| Crystal | Space group | Theory | Modulus of elasticity in tension [GPa] |
|---|---|---|---|
| Sc5Te8 (scandium telluride) | F-43m, cubic | ML-r²SCAN | 27.8 |
| FePb7Se16 (iron lead selenide) | P-6m2, hexagonal | ML-r²SCAN | 35.0 |